Rough figures, taken from calculations and perturbed at random

## zinc-blende InP, vacancy of In next to a vacancy of P
approximate HSE06 results
remark: v_In–v_P(+2) can rearrange into a lower defect; at or just beyond a band edge in HSE06
+2/+1 level relative to the VBM: 0.08 eV

## monoclinic HfO2, Sn atom occupying a Hf site
approximate HSE06 results
thermodynamic charge transition level (+1/0) from the valence band: 0.25 eV

## wurtzite AlN, first-neighbour pair formed by a single Y atom replacing Al and the Hf-on-Al substitution
approximate HSE06 results
transition level above valence band (+1/0): 4.08 eV

## bixbyite In2O3 (Ia-3), C_O-Sn_In pair
approximate HSE06 results
thermodynamic +2/0 level above the valence band: 2.16 eV

## zircon, ZrSiO4, P substituting for Si and a vacancy left by a missing O atom side by side
approximate HSE06 results
-1/-3 thermodynamic level (from VBM): 5.59 eV

## 4H-SiC, extra N atom between lattice sites and a single P atom replacing C side by side
approximate HSE06 results
+2/0 level, VBM-referenced: 0.64 eV

## monoclinic ZrO2, complex of a La_Zr substitution and titanium in place of one zirconium atom
approximate HSE06 results
remark: the host may rearrange around La_Zr–Ti_Zr(+1); the host may rearrange around La_Zr–Ti_Zr(+2)
location of ε(+2/+1) above the valence band edge: 0.27 eV

## alpha-Al2O3 (R-3c), nearest-neighbor pair of substitutional C on the O sublattice and substitutional C on the Al sublattice
approximate HSE06 results
remark: C_Al–C_O(+5) may not be converged; the host may rearrange around C_Al–C_O(+4); the host may rearrange around C_Al–C_O(+5); a level of C_Al–C_O may be missing
energy of the +5/+4 transition above the valence band top: 1.17 eV

## wurtzite GaN, P on N's site next to interstitial N
approximate HSE06 results
energy of the 0/-1 transition above the valence band top: 2.75 eV

## HfSiO4 (I41/amd), 1NN complex of Al at a site normally held by Si with the Ti-on-Hf substitution
approximate HSE06 results
thermodynamic -2/-3 level above the valence band: 7.27 eV

## cubic diamond (C), S on C's site next to S on C's site
approximate HSE06 results
(-1/-2) level measured from the valence band maximum: 5.03 eV

## bulk hexagonal BN, N vacancy directly beside Be at a site normally held by B
approximate HSE06 results
energy of the +2/0 transition above the valence band top: 0.41 eV